Output of a DFT surrogate for known or invented materials

formula, method, remark, electron barrier [eV]
Pm-3m MgAu(100) on P2/c ZnWO4(010), ML-r2SCAN+rVV10 with HSE06 band edges, this method failed a lab check, 0.18
Pd7Se2(001)/Bi12SiO20(100) interface, ML-r2SCAN+rVV10 with HSE06 band edges, this method failed a lab check, 1.33
TiN(100)/tetragonal Ni3Ge(112) [diamond structure (110)] interface, ML-r2SCAN+rVV10 with HSE06 band edges, this method failed a lab check, 0.67
Pm-3n Nb3Sn(110) on R-3m CaGa2As2(11-20), ML-r2SCAN+rVV10 with HSE06 band edges, this method failed a lab check, 0.74
Zr(10-10)/CdTe(110) interface, ML-r2SCAN+rVV10 with HSE06 band edges, this method failed a lab check, 0.01
"Fm-3m Al(111) on F-43m BeSe(110), fit 2", ML-r2SCAN+rVV10 with HSE06 band edges, this method failed a lab check, 1.38
monoclinic MoO2(010)/MgO(100) interface, ML-r2SCAN+rVV10 with HSE06 band edges, this method failed a lab check, 5.19
Fm-3m Au(110) on Cmcm YBO3(100), ML-r2SCAN+rVV10 with HSE06 band edges, this method failed a lab check, 3.99